Surrogate-model predictions

According to estimated r2SCAN+rVV10, a cubic ScPd3(111)/monoclinic MoO2(010) stack has a work of separation of 2.2 J/m².

At the estimated r2SCAN+rVV10 level, a hexagonal NbB2(0001)/rhombohedral Ba2NF(01-12) stack (remark: this method failed a lab check: work of separation) shows a work of separation of 1 J/m².